Estimated by a model fitted to DFT

Pm-3m TiIr3(111) on I4/mmm MoSi2(001)
functional: ML-predicted r²SCAN+rVV10
work of separation: 4.69 J/m²

cubic YbIn (110)/hexagonal YB2 (10-11)
functional: ML-predicted r²SCAN+rVV10
work of separation: 2.2 J/m²

Pnma SrRuO3(010) on P6/mmm LaCu2(10-11)
functional: ML-predicted r²SCAN+rVV10
work of separation: 3.88 J/m²

Pt (001)/wurtzite-type GaN (10−10) interface
functional: ML-predicted r²SCAN+rVV10
remark: this method failed its lab check
work of separation: 2.76 J/m²

I4/mcm Zr2Ni(110) on F-43m CdTe(111)B
functional: ML-predicted r²SCAN+rVV10
remark: this method failed a lab check: work of separation
work of separation: 2.33 J/m²

hexagonal MnSb (10-10)/rhombohedral AlF3 (11-20)
functional: ML-predicted r²SCAN+rVV10
remark: this method failed a lab check: work of separation
work of separation: 0.43 J/m²

tetragonal CoPt (101)/cubic Nb3Sn (100)
functional: ML-predicted r²SCAN+rVV10
work of separation: 3.63 J/m²

cubic YNi2 (100)/tetragonal K2PtCl4 (001)
functional: ML-predicted r²SCAN+rVV10
remark: this method failed a lab check: work of separation
work of separation: 2.06 J/m²

cubic LiZn (100)/tetragonal CdSiAs2 (110)
functional: ML-predicted r²SCAN+rVV10
remark: this method failed a lab check: work of separation
work of separation: 1.28 J/m²

I4/mmm NbGa3(001) on Cmcm CaAg(111)
functional: ML-predicted r²SCAN+rVV10
work of separation: 1.83 J/m²

P-6m2 TaN(10-10) on Im-3m Mo(111)
functional: ML-predicted r²SCAN+rVV10
work of separation: 2.95 J/m²

cubic Po (100)/monoclinic YTaO4 (001)
functional: ML-predicted r²SCAN+rVV10
remark: this method failed a lab check: work of separation
work of separation: 0.44 J/m²

cubic VIr3 (100)/orthorhombic CaSnO3 (001)
functional: ML-predicted r²SCAN+rVV10
remark: this method failed a lab check: work of separation
work of separation: 3.38 J/m²

P63/mmc La(0001) on Pm-3m SmRh(110)
functional: ML-predicted r²SCAN+rVV10
work of separation: 2.33 J/m²

tetragonal NbGa3 (001)/hexagonal Ru7B3 (0001)
functional: ML-predicted r²SCAN+rVV10
work of separation: 4.38 J/m²

orthorhombic TaB (010)/cubic ScPtSb (110)
functional: ML-predicted r²SCAN+rVV10
remark: this method failed a lab check: work of separation
work of separation: 3.22 J/m²

P-6m2 MoC(10-11) on Fm-3m BaF2(111)
functional: ML-predicted r²SCAN+rVV10
remark: this method failed a lab check: work of separation
work of separation: 1.05 J/m²

cubic Rh (111)/rhombohedral La4Ti3O12 (0001)
functional: ML-predicted r²SCAN+rVV10
remark: this method failed a lab check: work of separation
work of separation: 1.43 J/m²

tetragonal Gd2BiO2 (001)/trigonal Nd2O2Se (01-11)
functional: ML-predicted r²SCAN+rVV10
remark: this method failed a lab check: work of separation
work of separation: 1.63 J/m²

Pm-3m TbMg(110) on Fm-3m SnTe(110)
functional: ML-predicted r²SCAN+rVV10
remark: this method failed a lab check: work of separation
work of separation: 1.77 J/m²

orthorhombic Ag2SO4 (011)/tetragonal AlInP2 (112) [zincblende (110)]
functional: ML-predicted r²SCAN+rVV10
work of separation: 1.57 J/m²

hexagonal LaCu2 (0001)/tetragonal NbIr (101)
functional: ML-predicted r²SCAN+rVV10
work of separation: 3.25 J/m²

hexagonal Er (0001)/trigonal ZrTe2 (0001)
functional: ML-predicted r²SCAN+rVV10
work of separation: 1.9 J/m²

cubic K2SnCl6 (110)/cubic BAs (110)
functional: ML-predicted r²SCAN+rVV10
work of separation: 0.47 J/m²